Estimated by a model fitted to DFT

estimated HSE06 run on α-CaF2, Se at a site normally held by F and a single Ca atom replacing F on neighbouring sites finished: binding energy for Ca_F(+1) + Se_F(-1) → Ca_F–Se_F(0) = 2.14 eV